Estimates for ideal, clean interfaces

BaCu2O2(100) covered by Pt(111) was studied in estimated r²SCAN+rVV10 (remark: this method failed a lab check: work of separation), where its work of separation equals 1.74 J/m².

P4/mmm K2PtCl4(001) on F-43m BeS(100) was studied in estimated r²SCAN+rVV10, where its work of separation equals 0.55 J/m².

HfS2(0001) covered by IrSi(101) was studied in estimated r²SCAN+rVV10 (remark: this method failed a lab check: work of separation), where its work of separation equals 0.38 J/m².

Within estimated r²SCAN+rVV10, Li(110) on LiAlO2(100) (γ-LiAlO2 structure) (remark: this method failed a lab check: a work of adhesion's change between two substrates) is found to have a work of separation of 0.48 J/m².

LaZn5(10-10) covered by Be(0001) was studied in estimated r²SCAN+rVV10, where its work of separation equals 2.47 J/m².

I4/mcm Mo5Si3(110) on Fm-3m NaI(100) was studied in estimated r²SCAN+rVV10 (remark: this method failed a lab check: work of separation), where its work of separation equals 0.77 J/m².

Within estimated r²SCAN+rVV10, Be(0001) in contact with Ga2O3(100) (β-gallia type) (remark: this method failed a lab check: a work of adhesion's change between two substrates) is found to have a work of separation of 0.62 J/m².

GdAlO3(100) covered by CaMg2As2(0001) was studied in estimated r²SCAN+rVV10, where its work of separation equals 1.06 J/m².

Within estimated r²SCAN+rVV10, ScGe(111) covered by Ni(111) is found to have a work of separation of 3.24 J/m².

Within estimated r²SCAN+rVV10, P6/mmm TaB2(10-12) on P63/mmc Ti2GaN(10-11) is found to have a work of separation of 3.09 J/m².

Within estimated r²SCAN+rVV10, In4Sn3O12(001) covered by hexagonal NbN(10-12) (remark: this method failed a lab check: work of separation) is found to have a work of separation of 3.48 J/m².

Li3NbO4(100) covered by Cu2CdSiTe4(001) was studied in estimated r²SCAN+rVV10, where its work of separation equals 0.47 J/m².